Calculated results with some random noise added

Al substituting for In immediately neighbouring one Al atom in place of a host In atom in bixbyite In2O3 was studied in approximate HSE06, where its neutral binding energy equals -0.13 eV. Au-site Al with an adjacent Au vacancy in fcc Au was studied in approximate r2SCAN, where its hopping barrier for long-range diffusion (in all three dimensions) equals 0.01 eV. The interstitial C atom carrying total charge 0 in WS2 (P63/mmc) (bulk 2H) was studied in approximate HSE06, where its activation energy for migration (within the (0 0 1) plane) equals 2.78 eV. Within approximate HSE06, the O monovacancy as a nearest neighbour of Y at a site normally held by Zr in monoclinic ZrO2 is found to have a binding energy (positive if they attract) (Y_Zr(-1) + v_O(0) → Y_Zr–v_O(-1)) of -0.09 eV. A single P atom replacing Si paired with O at a site normally held by N at nearest-neighbour distance in β-Si3N4 was studied in approximate HSE06 (remark: the host may rearrange around O_N(-1)), where its energy lowering upon pairing, O_N(-1) + P_Si(+1) → O_N–P_Si(0) equals 2.95 eV. Within approximate HSE06, Cd occupying one In site and the Se-on-P substitution side by side in zinc-blende InP is found to have a binding energy (positive if they attract) (Fermi level at the conduction band's bottom) of 0.19 eV. Within approximate HSE06, substitutional Y on the Hf site and a single Sc atom replacing Hf side by side in HfO2 (Pca21) (remark: the host may rearrange around Sc_Hf–Y_Hf(0)) is found to have a binding energy (positive if they attract) (Sc_Hf(0) + Y_Hf(0) → Sc_Hf–Y_Hf(0)) of 0.09 eV. Interstitial K diffusion in Sc2O3 (Ia-3) (bixbyite, charge +1) was studied in approximate r2SCAN, where its activation energy for migration (in all three dimensions) equals 1.88 eV. Within approximate r2SCAN, substitutional Sn on the C sublattice diffusing with a C vacancy [-2] in C (diamond-cubic) (remark: r2SCAN's barrier changed by -0.90 eV from the smaller supercell to the larger, so it may not be converged in the cell's size) is found to have a migration barrier (in all three dimensions) of 9.65 eV. Within approximate HSE06, vacancy-mediated Ti_Ge (V_Ge partner) with charge -4 in GeO2 (P42/mnm) (rutile) is found to have an activation energy for migration (along [0 0 1]) of 3.49 eV. Within approximate HSE06, the Mn-on-Ga substitution directly beside Ge occupying one Ga site in wurtzite GaN (P63mc) is found to have a position of the +2/+1 level above the VBM of 0.77 eV. Within approximate r2SCAN, interstitial F atoms in NiSi2 (fluorite-type) is found to have an activation energy for migration (in all three dimensions) of 1.31 eV.